Estimates, from a fitted model

ML-estimated linear thermal expansion coefficient [10⁻⁶/K]
Ti₀.₈₅Al₀.₁₅VF₆.₅ (space group Pm-3m) is 5.8
Pd2C6 is 10.0
Sb₀.₉₇V₀.₀₃ is 13.8
Ir(MoS₄)₂ is 14.9
TiSnH₄NF₇ (space group Pmna) is 22.3
Cd₂GeSe₄ is 9.0
Na0.99Fe0.79Ni0.21O2 is 11.2
Al₆P is 14.0
LiCaF₃ is 25.4
Ir0.7Rh0.3 is 7.1
Be₂HfO₄ is 6.9
Ni₃Ge₄ (space group C2/m) is 13.7
C₀.₀₅₄Fe₂N₀.₆₅O₀.₂₁₆ is 16.7
Bi₀.₈₅Ge₀.₁₅ (space group P6₃/mmc) is 16.2
LaPd₁₃ is 11.6
Y3Os11 is 6.6
Nb₂GaN is 8.6
Fe2As0.039C0.27N0.611 is 16.8
CaTl₂MoO₇ is 11.7
C₀.₁₂N₀.₈₈Ti is 9.1
TaC₀.₇₉₉Sb₀.₁₄₁ is 7.3
Ca₂NbN₃ is 9.9
Bi₀.₆₇Se₀.₃₃ is 15.9
Zn₂N is 16.7